Task: estimate the ML-DFT (PBEsol) result for Au2ZnO4 [I4_1/amd, No. 141].
Answer: shear modulus 26.1 GPa

Q: What does ML-r²SCAN+U give for Fe4NiCu2LaO12 [Immm, No. 71]?
A: The shear modulus is 93 GPa.

Task: estimate the ML-DFT (r2SCAN) result for CoClF4 [P2_1/c, No. 14].
Answer: shear modulus 14.5 GPa

Task: estimate the ML-DFT (r2SCAN) result for Cu3Hg6O10 [P-3m1].
Answer: shear modulus 15.8 GPa